Estimated by a model fitted to DFT

With estimated r2SCAN+rVV10, we obtain for hexagonal CrSb(10-10) deposited on trigonal SrMg2As2(10-11) (remark: this method failed a lab check: work of separation) a work of separation of 0.44 J/m².

With estimated r2SCAN+rVV10, we obtain for rhombohedral Ni3S2(10-11) deposited on cubic PtAl(110) a work of separation of 1.91 J/m².

Calculations on cubic ScPd3(110) deposited on monoclinic TiO(201) with estimated r2SCAN+rVV10 yield a work of separation of 3.06 J/m².

With estimated r2SCAN+rVV10, we obtain for orthorhombic InSbS3(001) deposited on tetragonal InPS4(100) a work of separation of 0.19 J/m².

Calculations on Mo(110) on BeO(10−10) (wurtzite structure) with estimated r2SCAN+rVV10 (remark: this method failed a lab check: a work of adhesion's change between two substrates) yield a work of separation of 1.14 J/m².

Calculations on cubic CaSe(100) deposited on cubic NaCl(100) with estimated r2SCAN+rVV10 yield a work of separation of 0.23 J/m².

Calculations on I-42m Cu2CdGeTe4(001) on I-43m Ca4Al6O13(100) with estimated r2SCAN+rVV10 yield a work of separation of 0.5 J/m².

With estimated r2SCAN+rVV10, we obtain for Cmce CoGe2(201) on Pnnm OsAs2(010) (remark: this method failed a lab check: work of separation) a work of separation of 1.86 J/m².

With estimated r2SCAN+rVV10, we obtain for hexagonal Dy(0001) deposited on orthorhombic V3B4(112) a work of separation of 3.66 J/m².

Calculations on anti-ThCr2Si2-type Gd2BiO2(001) deposited on fcc Pd(111) with estimated r2SCAN+rVV10 yield a work of separation of 3.8 J/m².

Calculations on cuprite Cu2O(110) deposited on tetragonal GeO2(100) with estimated r2SCAN+rVV10 yield a work of separation of 0.96 J/m².

With estimated r2SCAN+rVV10, we obtain for hexagonal Mn5Ge3(10-10) deposited on rock-salt InTe(110) a work of separation of 1.32 J/m².

With estimated r2SCAN+rVV10, we obtain for cubic TaN(100) deposited on tetragonal CoGa3(001) a work of separation of 2.53 J/m².

Calculations on Pm-3m TlBr(110) on Fdd2 Sr3As4(010) with estimated r2SCAN+rVV10 yield a work of separation of 0.79 J/m².

With estimated r2SCAN+rVV10, we obtain for hexagonal Zr(0001) deposited on tetragonal Zr3Te(101) a work of separation of 2.93 J/m².

With estimated r2SCAN+rVV10, we obtain for V(110) on BaF2(111) (fluorite structure) (remark: this method failed a lab check: a work of adhesion's change between two substrates) a work of separation of 0.84 J/m².